Sr2Ag3Sb2O12 [P212121, No. 19] / ML-HSE06 hybrid DFT / hole mass 10.9 m_e
MgCdTeS [R3m, No. 160], at 300 kelvin / ML-r²SCAN+rVV10 / isotopically pure lattice thermal conductivity 7.2 W/(m K)
amorphous Si0.72La0.28O0.639N0.814 / ML-r²SCAN with HSE06's shift (remark: a learned potential made the glass; this method failed a lab check) / predicted Tauc gap 4.38 eV
amorphous Si48La48Al4 oxide / ML-r²SCAN+rVV10 (remark: a learned potential made the glass) / density 4.60 g/cm³
KCdScSe3 [Cmcm, No. 63], (010) face / ML-r2SCAN meta-GGA / ionization potential 3.30 eV
O-terminated PdCoO2 (0001)–Ga (010) interface / ML-r²SCAN+rVV10 (remark: this method failed a lab check) / work of separation 2.74 J/m²
ZrRuBeSi [P-3m1] / ML-r2SCAN meta-GGA (remark: without LO-TO splitting) / highest zone-center phonon frequency 523 cm⁻¹
InCr3Se3 [P63/m, No. 176], (0001) face / ML-r²SCAN+rVV10 / surface energy 0.31 J/m²
amorphous Ge35Ga8Te31Se26 / ML-r2SCAN meta-GGA (remark: a learned potential made the glass) / static dielectric constant 20.8
GeSiTe [Cmcm] / ML-PBEsol with spin–orbit coupling / resistivity at 300 K 35.5 μΩ cm
CdZnSbAs [P212121, No. 19], temperature: 300 / ML-r2SCAN meta-GGA / mean lattice thermal conductivity with one isotope of each element at 300 K by the Boltzmann equation in r2SCAN 1.44 W/(m K)
interface of β-(Al0.75Ga0.25)2O3 with β-(Al0.75In0.25)2O3 grown on β-AlIn0.25Ga0.75O3(−201) / an ML model of a dielectric-dependent hybrid with spin–orbit coupling (remark: this method failed a lab check) / hole barrier from the first layer into the second -0.35 eV